These calculated values have been blurred a little, so none is exact.

The short answer is that the approximate r2SCAN energy at the Ga site in bulk In₀.₂₅Ga₀.₇₅As relative to the main interface site for Be in place of Ga or In at the interface of In0.25Ga0.75As on GaAs(001) (1.56×10¹⁴ per cm²) is 0.00 eV.
In the case of Pnma CuSbS₂(001) on a R3̄m Ge₄As₂Te₇(0001) substrate, the ΔE_v (film relative to the substrate) from approximate r²SCAN+rVV10 with HSE06 band edges is about 0.0 eV.
System: the BiOCl/PbI₂ vdW heterojunction (remark: this method failed a lab check: barrier for holes); functional: approximate r²SCAN+rVV10 with HSE06 band edges; ΔE_v (bottom layer relative to the top layer): about 1.52 eV.
We report the approximate HSE06 ε(+1/-1) − E_v for Hf incorporated on the Ge sublattice paired with F incorporated on the O sublattice (Hf_Ge–F_O) in α-quartz germanium dioxide (P3₁21, trigonal) (remark: F_O–Hf_Ge(-1) has rearranged away from the named sites) as about 4.08 eV.
For the interfacial segregation energy relative to bulk In₀.₂₅Ga₀.₇₅As of the hydrogen interstitial at the interface between In₀.₂₅Ga₀.₇₅As and the GaAs(001) substrate (1.56×10¹⁴ per cm²), approximate HSE06 yields -0.03 eV.
Checked the approximate r²SCAN (VASP, relaxed, k points: 4, spin orbit: False) n-SBH change for the Sn impurity occupying Si site 1 in atomic plane 1 of an amorphous Ti₀.₆₂(Si,Ge)0.38 contact to Si₀.₅Ge₀.₅ (sample 3, neighbouring atoms: 3 Ti, 2 Ge and 1 Si) and got about 0.01 eV.
With the approximate HSE06 functional, the binding energy for neutral defects (> 0 is attractive) for Zn incorporated on the Ga sublattice paired with Te incorporated on the P sublattice (Zn_Ga–Te_P) in 3C-gallium phosphide works out to about 2.77 eV.
Going by approximate r2SCAN, the ε(+2/+1) − E_v for O vacancy in rutile SnO2 (P42/mnm) should be 1.8 eV.
Within the approximate HSE06 with spin–orbit coupling approximation, the ΔE_c (second layer relative to the first layer) for the CdTe₀.₈₇₅S₀.₁₂₅/Mg₀.₂₅Cd₀.₇₅Te heterojunction, coherently strained to (001)-oriented CdS₀.₁₂₅Te₀.₈₇₅ takes the value about 0.5 eV.
Modelling the Cl interstitial at the interface between Ge and the Si(001) substrate (1.69×10¹⁴ per cm²) (remark: another sort of site lies lower) with approximate r2SCAN, one finds that the energy of segregation from the silicon interior to the interface is 0.02 eV.
